Machine-learning estimates, not calculations

4H-SiC in P63mc, O_C substitutional defect directly beside the Te_Si substitutional defect / ML-HSE06 (remark: shallow levels aren't counted) / position of the +2/+1 level above the VBM: 2.18 eV
diamond cubic Si, Pd_Si-K_i pair / surrogate HSE06 / binding energy (positive if they attract) (Pd_Si(-1) + K_i(+1) → Pd_Si–K_i(0)): 0.61 eV
polar orthorhombic HfO2, B on Hf's site next to Mg on Hf's site / estimated HSE06 / pair binding energy at total charge -4: -0.26 eV
HfZrO4 in Pc, single P atom replacing Hf paired with the V_Zr defect at nearest-neighbour distance, an ordered alloy / ML-predicted HSE06 / complex binding energy for total charge -5: 0.21 eV